ML estimates for real and hypothetical materials.

Task: estimate the ML-HSE result for the (21-31) surface of CuCrTiO4 (P63) (from the bulk band edges).
Answer: ionization potential 5.84 eV

Q: What does ML-r²SCAN+U give for the (110) surface of YBr2 (Pnnm) (from the bulk band edges)?
A: The ionization potential is 4.22 eV.

Q: What does ML-HSE give for a Ba2MgHf2O7(001) slab (P-421m, #113) (from the bulk band edges)?
A: The ionization potential is 3.99 eV.

Task: estimate the ML-r²SCAN+rVV10 result for a K4BaCl6(01-12) slab (R-3c, #167) (from the bulk band edges).
Answer: ionization potential 6.20 eV

Q: What does ML-HSE give for the (1-11) surface of Na3Ba3Sb2As (P1) (from the bulk band edges)?
A: The ionization potential is 3.14 eV.

Q: What does ML-HSE give for the (110) surface of Mg2TeS (I-42d) (from the bulk band edges)?
A: The ionization potential is 6.46 eV.

Task: estimate the ML-HSE result for an AlHfSbO6(0001) slab (P-31c, #163) (from the bulk band edges).
Answer: ionization potential 9.61 eV

Q: What does ML-HSE give for an Y6SeO12(11-20) slab (R-3, #148) (from the bulk band edges)?
A: The ionization potential is 5.06 eV.